Estimated by a model fitted to DFT

Cs2O(0001) (R-3m)/K2PtCl4(100) (P4/mmm) interface; ML-r2SCAN+rVV10; work of separation: 0.3 J/m²
Cmcm CaTi$_{2}$O$_{4}$ (010)/Fm-3m Au (100); ML-r2SCAN+rVV10; work of separation: 2.1 J/m²
Fm-3m HfC (100)/R-3m BaNiF$_{6}$ (11-20); ML-r2SCAN+rVV10 (remark: this method failed a lab check: work of separation); work of separation: 2.3 J/m²
P4/nmm LaCuOS (101)/R-3m RbTmS$_{2}$ (10-14); ML-r2SCAN+rVV10; work of separation: 1.3 J/m²
P-3m1 ZrTe$_{2}$ (0001)/P-3m1 MgO$_{2}$H$_{2}$ (0001); ML-r2SCAN+rVV10 (remark: this method failed a lab check: work of separation); work of separation: 0.3 J/m²
interface between Ce (111) and thortveitite-type Y$_{2}$Si$_{2}$O$_{7}$ (110); ML-r2SCAN+rVV10 (remark: this method failed a lab check: a work of adhesion's change between two substrates); work of separation: 1.3 J/m²
Fd-3m Bi$_{2}$Ir$_{2}$O$_{7}$ (111)/Im-3m Li (110); ML-r2SCAN+rVV10; work of separation: 3.3 J/m²
I4/mcm Cr$_{5}$B$_{3}$ (112)/I4/mmm Ba$_{2}$PbO$_{4}$ (112); ML-r2SCAN+rVV10 (remark: this method failed a lab check: work of separation); work of separation: 3.5 J/m²
P-3m1 Zr$_{5}$Te$_{6}$ (11-20)/Fm-3m Pd (111); ML-r2SCAN+rVV10; work of separation: 3.2 J/m²
Pnnm FeAs2(010) on P4/mbm KAlF4(102); ML-r2SCAN+rVV10; work of separation: 0.3 J/m²
F-43m LiAlGe (110)/P6$_{3}$/mmc K$_{3}$Bi (10-10); ML-r2SCAN+rVV10; work of separation: 0.4 J/m²
Fm-3m Cu(100) on P4/nmm PrOI(001); ML-r2SCAN+rVV10 (remark: this method failed a lab check: work of separation); work of separation: 0.4 J/m²
I4/mcm CoSn$_{2}$ (101)/Pm-3m LaZn (110); ML-r2SCAN+rVV10; work of separation: 2 J/m²
P-31m CaSb$_{2}$O$_{6}$ (10-11)/I4/mmm KAgO (110); ML-r2SCAN+rVV10; work of separation: 1.2 J/m²
Ca(001) on IrO2(101) (rutile structure); ML-r2SCAN+rVV10 (remark: this method has passed no lab check, and failed one on pairs that react); work of separation: 3.7 J/m²
Pnma LaCrO3(100) on Pnma Sb2S3(100); ML-r2SCAN+rVV10; work of separation: 0.6 J/m²